Machine-learning estimates for known or invented materials (not calculations)

Calculations on cubic PdSb₂(100) on orthorhombic SnS(100) with ML-r2SCAN+rVV10 with HSE06 band edges (remark: this method failed a lab check) yield an electron injection barrier of 0.8 eV. Calculations on P63/mmc Nd(0001) on Pnma Ca2Ge(011) with ML-r2SCAN+rVV10 with HSE06 band edges (remark: this method failed a lab check; 4f levels left out) yield an electron injection barrier of 0.3 eV.